Estimated by a model fitted to DFT

Compound; Method; Separation work [J/m^2]
Pnma SrSnO3(010) on Fd-3m Co3O4(100); ML-estimated r2SCAN+rVV10; 2.41
film of Ni(111) on Fe4N(111); ML-estimated r2SCAN+rVV10; 4.71
I4/mcm Ta2B(211) on P63/mmc Os(0001); ML-estimated r2SCAN+rVV10; 5.93
film of LaGaO3(100) on Ga2Se3(010); ML-estimated r2SCAN+rVV10; 1.1